Ga2 Mg1 Pt2 Sr1 (P3̄m1, No. 164)
functional: ML-r²SCAN
Im ε_inter at ħω = 1.25 eV: 14.0

Ir1 La2 O14 Pt6 (P4̄m2, No. 115)
functional: ML-r²SCAN
FM stabilisation energy against the most favourable competing order: 0 meV per magnetic atom

interface of In₀.₂₅Al₀.₁₂₅Ga₀.₆₂₅N with Al₀.₈₇₅In₀.₁₂₅N (substrate: In₀.₀₆₂₅Al₀.₉₃₇₅N(0001))
functional: ML-HSE06 + SOC
predicted band gap of In₀.₁₂₅Al₀.₈₇₅N: 4.33 eV

ErBi2InO6 (P21/c), at 300 K
functional: ML-r²SCAN
phonon thermal diffusivity Dph: 1.23 mm²/s

La2Pt2O7 (Fd-3m)
functional: ML-r²SCAN
birefringence Δn: 0.005

As1 Ca4 Cl1 Se2 (I4/mmm, No. 139)
functional: ML-r2SCAN+rVV10 shifted to the HSE06 gap
refractive index extrapolated to infinite wavelength: 2.33

Ti₂AlN (0001)/GaAs (111)B stack
functional: ML-r2SCAN+rVV10
shortest distance across the interface: 2.49 angstrom

Al1 Li1 O8 W3 (P3m1, No. 156), tungsten vacancy defect, defect formation energy minimized over growth conditions
functional: ML-r2SCAN with HSE06 band edges
remark: further charges may be stable
E_f(q = -1, EF = E_VBM): 4.18 eV